| Formula | Space group | Case | Functional | E_sol relative to the pure solute element [eV] |
|---|---|---|---|---|
| C | P63/mmc | dilute Al solute | ML-r2SCAN+rVV10 | 6.03 |
| fcc Cu | - | dilute Fe solute | ML-r2SCAN | 0.73 |
| Rh | Fm-3m | dilute Ga solute | ML-r2SCAN | -1.23 |
| Al | Fm-3m | dilute Mn solute | ML-r2SCAN | -0.61 |